Surrogate-model predictions

According to ML-predicted r2SCAN+rVV10, trigonal La₂O₃ (0001) on Ba₂PCl (10-14) has a W_sep of 0.7 J m⁻².

At the ML-predicted r2SCAN+rVV10 level, Ni(001) on Ta2C(0001) (anti-CdI2 structure) (remark: this method has passed no lab check, and failed one on pairs that react) shows a W_sep of 5.7 J m⁻².

According to ML-predicted r2SCAN+rVV10, P4/mbm Ta3B2(110) on Pm-3m TmTl(110) has a W_sep of 3.2 J m⁻².

At the ML-predicted r2SCAN+rVV10 level, Pm-3m LaZn(110) on Pnma CaTiO3(001) (remark: this method failed a lab check: work of separation) shows a W_sep of 1.9 J m⁻².

At the ML-predicted r2SCAN+rVV10 level, Be(0001) on V2C(111) (ζ-Fe2N structure) (remark: this method has passed no lab check, and failed one on pairs that react) shows a W_sep of 3.3 J m⁻².

According to ML-predicted r2SCAN+rVV10, Fd-3m YNi2(111) on Pm-3m HfRu(100) has a W_sep of 3.8 J m⁻².

At the ML-predicted r2SCAN+rVV10 level, Mo₂N (001) on LiPb (10-11) shows a W_sep of 2 J m⁻².

According to ML-predicted r2SCAN+rVV10, Mo₅Si₃ (100) on LiTa₃O₈ (010) (remark: this method failed a lab check: work of separation) has a W_sep of 1.7 J m⁻².

At the ML-predicted r2SCAN+rVV10 level, Fd-3m ScNi2(110) on I4/mcm KInTe2(110) (remark: this method failed a lab check: work of separation) shows a W_sep of 2.1 J m⁻².

At the ML-predicted r2SCAN+rVV10 level, ThGe (100) on TiO (201) shows a W_sep of 2.1 J m⁻².

At the ML-predicted r2SCAN+rVV10 level, Zr₃Ge (100) on ZrB₁₂ (110) shows a W_sep of 5 J m⁻².

At the ML-predicted r2SCAN+rVV10 level, DyH₂ (110) on VN (100) shows a W_sep of 1.8 J m⁻².

At the ML-predicted r2SCAN+rVV10 level, the Cu (001)/Sr₂TiO₄ (001) interface (remark: this method failed a lab check: a work of adhesion's change between two substrates) shows a W_sep of 1.1 J m⁻².

At the ML-predicted r2SCAN+rVV10 level, CuTe (001) on TiO (001) shows a W_sep of 1.2 J m⁻².

According to ML-predicted r2SCAN+rVV10, IrGe₄ (0001) on ZnO (0001)A (remark: this method failed a lab check: work of separation) has a W_sep of 2.4 J m⁻².

At the ML-predicted r2SCAN+rVV10 level, Sr (0001) on Nb₅Si₃ (100) shows a W_sep of 1.9 J m⁻².